Estimates, from a fitted model

# ML-estimated formation enthalpy [eV/atom]; ML-estimated total thermal conductivity [W m⁻¹ K⁻¹]
Ag51 Zr14: -0.09, 34
BaFe5SiC6: -0.06, 6.7
Ge1 O1: -1.41, 6.4
Br10 Cu1 La1 Rb5: -1.83, 0.53
LiMnAs2PS7: -0.56, 1.4
SrLi: -0.01, 35
B12Rh: -0.12, 41
Cu3 Gd1: -0.17, 26
Er1 Li3: 0.03, 28
K3CoF6: -2.74, 1.7
Ti2Co3Ge: -0.54, 14
NbSbO5: -2.20, 6.1
As4 Y5: -1.50, 2.4
GdMgI2Cl3: -2.01, 0.9
In1 Mg2 N4 V1: -0.81, 10
YCo$_{1.1}$Zn$_{0.9}$: -0.28, 10
H6 Na2 Ti1: -0.29, 3.8
SeO: -0.55, 3.7
MgH8O4F2: -1.59, 2.5
B5 Ta4: -0.80, 67
NaSiRhO4: -2.15, 4.6
H8 Li2 O4 S1: -1.17, 1.8
Cd$_{0.93}$Cu$_{0.07}$Cr$_2$S$_4$ (Fd-3m): -0.89, 3.9
Cl13 I1 Na4 Sn3: -1.44, 0.59